tetragonal Ag2 F4 Pt1 (P-42m, No. 111) | ML-hybrid DFT (HSE06) | predicted electronic band gap 2.41 eV
(11-20)-oriented hexagonal Al1 Ba7 La1 Pd20 Si7 surface (P6_3mc, No. 186) | ML-DFT (r2SCAN) | work function 2.91 eV
(110)-oriented orthorhombic Cu1 Mn1 Nb1 S4 surface (Imma, No. 74) | ML-DFT (r2SCAN) | E_surf 0.48 J/m2
hexagonal titanium (P6_3/mmc, No. 194), dilute Nb dopant | ML-DFT (r2SCAN) | solution energy relative to the elemental solute 0.39 eV
NiAl(110) bonded to wolframite-type InTaO4(010) | ML-r²SCAN+rVV10 (remark: this method failed a lab check) | interface separation energy 1.49 J/m2
(201)-oriented monoclinic C2 Ta2 Zr1 surface (C2/m, No. 12) | ML-DFT (r2SCAN) | work function 3.59 eV
cubic Cs2 Mg2 O12 S3 (P2_13, No. 198) | ML-hybrid DFT (HSE06) (remark: without LO-TO splitting) | maximum zone-center phonon frequency (no LO-TO splitting) 1247 cm-1
amorphous Si59B26Ba15 oxynitride with 30% N | ML-DFT (r2SCAN) (remark: a learned potential made the glass) | zero-frequency dielectric constant 6.83
β-Al0.25In0.25Ga1.5O3–β-In0.25Ga1.75O3 heterointerface grown on β-Al0.75In0.5Ga0.75O3(001) | an ML model of a dielectric-dependent hybrid with spin–orbit coupling (remark: this method failed a lab check) | barrier height for holes going from the first layer to the second layer 0.03 eV
amorphous Ga0.6Ti0.4O1.7 on Si | ML-r²SCAN with hybrid band edges (remark: a learned potential made the glass; this method failed a lab check) | conduction band offset (CBO, barrier for electrons) 0.37 eV
tetragonal Ga1 Nb2 Rh9 (P4/mmm, No. 123) | ML-DFT (r2SCAN) | bulk modulus B_0 262 GPa
tetragonal As2 Pd2 Sm1 (I4/mmm, No. 139) | ML-DFT (r2SCAN) (remark: 4f levels left out) | predicted electronic band gap 0.00 eV